## amorphous 67In$_{2}$O$_{3}$·11.6Ta$_{2}$O$_{5}$·21.4SiO$_{2}$
ML-r²SCAN with HSE06's shift results
remark: a learned potential made the glass; this method failed a lab check
predicted Tauc gap: 3.04 eV

## amorphous Si$_{0.62}$Sr$_{0.31}$Y$_{0.07}$O$_{0.88}$N$_{0.517}$
ML-r2SCAN results
remark: a learned potential made the glass
ΔE$_{form}$: -2.40 eV/atom

## amorphous 90.7SiO$_{2}$·9.3Ta$_{2}$O$_{5}$
ML-HSE06 results
remark: a learned potential made the glass
predicted band gap E$_{g}$ including band-tail states: 5.60 eV

## V4Mo3Tc in Pmmm
ML-r2SCAN results
modulus of rigidity (G): 83 GPa

## AgAu$_{6}$Zn$_{6}$ (10-11) surface in P6/mmm
ML-r2SCAN results
WF: 4.58 eV

## amorphous Si$_{5}$Te$_{95}$
ML-r²SCAN with HSE06's shift results
remark: a learned potential made the glass; this method failed a lab check
predicted Tauc gap: 0.53 eV

## Nb10Tc18W5 in P21/m
ML-r2SCAN results
electron-phonon resistivity at 300 K: 25.5 μΩ·cm

## MgAl$_{3}$Re$_{3}$Te$_{4}$As$_{3}$P in P1
ML-r2SCAN results
average LTC at room temperature excluding isotope scattering, from r2SCAN Boltzmann transport calculations: 11.0 W m⁻¹ K⁻¹

## Rb$_{2}$Cu$_{3}$F$_{8}$ in C2/m
ML-HSE06 results
electronic dielectric constant: 2.07

## amorphous Sb14Ge7Al4Se75
ML-r²SCAN+D3 results
remark: a learned potential made the glass
ΔE$_{form}$: -0.13 eV/atom

## Si$_{1-x}$Ge$_{x}$ (x = 0.625)/Si$_{0.0625}$Ge$_{0.84375}$Sn$_{0.09375}$ interface, strained to GaAs (110)
ML-HSE06 + SOC results
remark: this method failed a lab check
conduction-band offset (Si$_{0.0625}$Ge$_{0.84375}$Sn$_{0.09375}$ minus Si$_{0.375}$Ge$_{0.625}$): -0.04 eV

## ZnInSnCl$_{5}$ in C2/c
ML-HSE06 results
predicted E$_{gap}$: 3.80 eV

## Cd$_{2}$ZnO$_{3}$ (1 3 0) surface in Cmc2$_{1}$
ML-r2SCAN results
γ$_{surf}$: 1.01 J/m^2

## La$_{2}$Y$_{2}$Sc$_{2}$GaRh (3 0 1) surface in I4/mmm
ML-BEEF-vdW, on RPBE's structures results
Cl adsorption energy (BEEF-vdW): -3.05 eV

## KNa$_{3}$RuO$_{5}$ in C2/m
ML-r2SCAN results
electronic dielectric constant: 3.83

## SrAl$_{5}$As$_{2}$PO$_{16}$ in P2/m
ML-r2SCAN results
electronic dielectric constant: 2.94

## amorphous Hf$_{0.76}$La$_{0.24}$O$_{1.123}$N$_{0.505}$
ML-r2SCAN results
remark: a learned potential made the glass
static relative permittivity ε$_{r}$: 23.5

## TiVCrC (1 1 0) surface in P4/nmm
ML-r2SCAN results
WF: 4.37 eV

## nitrogen in aluminum at 750 K
ML-r2SCAN results
grain-boundary segregation free energy ΔG$_{seg}$: -0.33 eV

## La$_{2}$Si$_{2}$O$_{7}$ in P2$_{1}$/c, interstitial lanthanum (La$_{i}$) diffusion, ion charge: 3, path: the easiest
ML-HSE06 on a learned potential's paths results
migration energy barrier: 1.90 eV

## cubic Cs$_{2}$PbCl$_{6}$ (111)/tetragonal Ga$_{2}$AsP (112) [zincblende (110)] heterostructure
ML-r²SCAN+rVV10 with HSE06 band edges results
valence-band offset (Cs$_{2}$PbCl$_{6}$ minus Ga$_{2}$AsP): -2.13 eV

## Rb$_{2}$Mo$_{2}$O$_{7}$ in Pm
ML-r²SCAN+rVV10 results
effective hole mass: 9.4 m_0

## β-Al$_{0.5}$In$_{0.25}$Ga$_{1.25}$O$_{3}$/β-Al$_{1.25}$In$_{0.5}$Ga$_{0.25}$O$_{3}$ interface, strained to β-Al$_{0.25}$Ga$_{1.75}$O$_{3}$ (001)
an ML model of a dielectric-dependent hybrid + SOC results
remark: this method failed a lab check
valence-band offset (β-Al$_{0.5}$In$_{0.25}$Ga$_{1.25}$O$_{3}$ minus β-Al$_{1.25}$In$_{0.5}$Ga$_{0.25}$O$_{3}$): 0.16 eV

## Y$_{15}$Bi$_{4}$Mg$_{5}$AsTe$_{15}$ in R-3m
ML-r²SCAN+rVV10 results
modulus of rigidity (G): 31.7 GPa

## amorphous 50.3SnO$_{2}$·17In$_{2}$O$_{3}$·32.7GeO$_{2}$
ML-r2SCAN results
remark: a learned potential made the glass
static relative permittivity ε$_{r}$: 13.4

## Hf6MnFe5 in Immm
ML-r2SCAN results
compression modulus: 170 GPa

## amorphous Ta$_{0.7}$Si$_{0.3}$O$_{2.35}$ gate dielectric on WS$_{2}$ monolayer
ML-r²SCAN with hybrid band edges results
remark: a learned potential made the glass; this method failed a lab check
conduction-band offset ΔE$_{c}$ (barrier for electrons): 0.77 eV

## β-Al1.5Ga0.5O3/β-AlIn0.25Ga0.75O3 on β-Al0.25Ga1.75O3(001)
an ML model of a dielectric-dependent hybrid + SOC results
remark: this method failed a lab check
valence-band offset (β-Al$_{1.5}$Ga$_{0.5}$O$_{3}$ minus β-AlIn$_{0.25}$Ga$_{0.75}$O$_{3}$): -0.16 eV

## C14H14CuN4O8 in P-1
ML-r²SCAN+rVV10 results
electron effective mass m*: 19.9 m_0

## Pt$_{6}$Ni (1 1 0) surface in C2/c
ML-r2SCAN results
WF: 5.32 eV

## Sr3Rh3Zn in Cmcm
ML-r2SCAN results
free-carrier plasma frequency: 2.68 eV

## amorphous SnO$_{1.71}$N$_{0.19}$ gate dielectric on MoS$_{2}$ monolayer
ML-r²SCAN with hybrid band edges results
remark: a learned potential made the glass; this method failed a lab check
conduction-band offset ΔE$_{c}$ (barrier for electrons): -1.14 eV